Surrogate-model predictions

1. I41/a CaMoO4(001) on Pm-3m RbGeI3(100): ML-predicted r2SCAN+rVV10 work of separation (WoS) 0.27 J m⁻²
2. Pt2Ge3(201) [Pnma] with a SrPd5(10-10) [P6/mmm] overlayer: ML-predicted r2SCAN+rVV10 work of separation (WoS) 3.31 J m⁻²
3. CuAu(001) [P4/mmm] with a Na(100) [Im-3m] overlayer: ML-predicted r2SCAN+rVV10 work of separation (WoS) 1.39 J m⁻²
4. CuInTe2(110) [I-42d] with a GeO2(10-11) [P3121] overlayer: ML-predicted r2SCAN+rVV10 work of separation (WoS) 0.74 J m⁻²
5. NiSi(011) [Pnma] with a Cr3C(001) [Pnma] overlayer: ML-predicted r2SCAN+rVV10 work of separation (WoS) 5.05 J m⁻²
6. MnO2(110) [P42/mnm] with an InGaSb2(100) [P-4m2] [zincblende (110)] overlayer: ML-predicted r2SCAN+rVV10 work of separation (WoS) 1.47 J m⁻²
7. K2PtS2(001) [Immm] with a C(110) [Fd-3m] overlayer: ML-predicted r2SCAN+rVV10 work of separation (WoS) 0.62 J m⁻²
8. C49-structured TiSi2(001)–Cu(001) interface: ML-predicted r2SCAN+rVV10 (remark: this method has passed no lab check, and failed one on pairs that react) interfacial cleavage energy 2.98 J m⁻²
9. NaBiO3(0001) [R-3] with a ZrRh3(111) [Pm-3m] overlayer: ML-predicted r2SCAN+rVV10 (remark: this method failed a lab check: work of separation) work of separation (WoS) 4.32 J m⁻²
10. Ca3SiO(100) [Pnma] with a Ti5Se4(100) [I4/m] overlayer: ML-predicted r2SCAN+rVV10 (remark: this method failed a lab check: work of separation) work of separation (WoS) 0.66 J m⁻²
11. MgCN2(01-12) [R-3m] with a LiOH(001) [P4/nmm] overlayer: ML-predicted r2SCAN+rVV10 work of separation (WoS) 0.34 J m⁻²
12. LaCu2(0001) [P6/mmm] with a Nb3Ge(100) [Pm-3n] overlayer: ML-predicted r2SCAN+rVV10 work of separation (WoS) 3.61 J m⁻²
13. SrAgP(10-10) [P63/mmc] with a CaCl2(100) [Pnnm] overlayer: ML-predicted r2SCAN+rVV10 work of separation (WoS) 0.29 J m⁻²
14. Sr2GeSe4(100) [Ama2] with a Cu2GeTe3(010) [Imm2] overlayer: ML-predicted r2SCAN+rVV10 (remark: this method failed a lab check: work of separation) work of separation (WoS) 0.47 J m⁻²
15. SnO(001) [P4/nmm] with a HoTl(110) [Pm-3m] overlayer: ML-predicted r2SCAN+rVV10 (remark: this method failed a lab check: work of separation) work of separation (WoS) 0.91 J m⁻²
16. Ba3Nb2O8(01-12) [R-3m] with a TiSi2(111) [Fddd] overlayer: ML-predicted r2SCAN+rVV10 (remark: this method failed a lab check: work of separation) work of separation (WoS) 0.76 J m⁻²
17. Ba2OTe(001) [P4/nmm] with a ThGe(100) [Fm-3m] overlayer: ML-predicted r2SCAN+rVV10 (remark: this method failed a lab check: work of separation) work of separation (WoS) 0.52 J m⁻²
18. NbC(100) [Fm-3m] with a HgIn(10-14) [R-3m] overlayer: ML-predicted r2SCAN+rVV10 work of separation (WoS) 1.12 J m⁻²
19. V6C5(0001) [P3112] with a MoP(0001) [P-6m2] overlayer: ML-predicted r2SCAN+rVV10 work of separation (WoS) 6.01 J m⁻²
20. CdAs2(100) [I4122] with a KPrS2(0001) [R-3m] overlayer: ML-predicted r2SCAN+rVV10 work of separation (WoS) 0.64 J m⁻²
21. Im-3m Li(110) on Pm-3m FeCo(110): ML-predicted r2SCAN+rVV10 work of separation (WoS) 2.21 J m⁻²
22. Hf(0001) [P63/mmc] with a Ta2N(0001) [P-31m] overlayer: ML-predicted r2SCAN+rVV10 work of separation (WoS) 5.61 J m⁻²
23. Sn(110) [I41/amd] with a Pt3Si(11-1) [C2/m] overlayer: ML-predicted r2SCAN+rVV10 work of separation (WoS) 2.45 J m⁻²
24. ZnF2(100) [P42/mnm] with a HfRu(100) [Pm-3m] overlayer: ML-predicted r2SCAN+rVV10 (remark: this method failed a lab check: work of separation) work of separation (WoS) 3.05 J m⁻²
25. SrSnO3(010) [Pnma] with an YPd3(100) [Pm-3m] overlayer: ML-predicted r2SCAN+rVV10 (remark: this method failed a lab check: work of separation) work of separation (WoS) 3.65 J m⁻²
26. Au(111) on Nb2O5(100) (B-type pentoxide structure): ML-predicted r2SCAN+rVV10 (remark: this method failed a lab check: a work of adhesion's change between two substrates) interfacial cleavage energy 0.62 J m⁻²
27. Ni(110) [Fm-3m] with a Co(0001) [P63/mmc] overlayer: ML-predicted r2SCAN+rVV10 work of separation (WoS) 3.87 J m⁻²
28. ScB2(11-20) [P6/mmm] with a SrRuO3(010) [Pnma] overlayer: ML-predicted r2SCAN+rVV10 work of separation (WoS) 3.39 J m⁻²
29. Pt6Si5(001) [P21/m] with a PdSb2(110) [Pa-3] overlayer: ML-predicted r2SCAN+rVV10 work of separation (WoS) 2.38 J m⁻²
30. BaAg5(11-21) [P6/mmm] with a Nb(110) [Im-3m] overlayer: ML-predicted r2SCAN+rVV10 work of separation (WoS) 2.34 J m⁻²
31. I-43d Y2C3(100) on Fm-3m ThN(100): ML-predicted r2SCAN+rVV10 work of separation (WoS) 1.65 J m⁻²
32. VH2(111) [Fm-3m] with a Hf2Ge(101) [I4/mcm] overlayer: ML-predicted r2SCAN+rVV10 work of separation (WoS) 2.38 J m⁻²